Task: estimate the ML-DFT (r2SCAN) result for amorphous 71.2HfO₂–15.8ZrO₂–7.9Al₂O₃–5.1Ga₂O₃ (mol%) (remark: a learned potential made the glass).
Answer: static k value 18